Compound & Symmetry & Functional & Predicted band gap [eV] \\
\hline
MgIrF$_{6}$ & R-3 & ML-DFT-HSE06 & 2.14 \\
Ca$_{2}$O$_{2}$(SeO$_{3}$) & P2$_{1}$/c & ML-DFT-HSE06 & 4.29 \\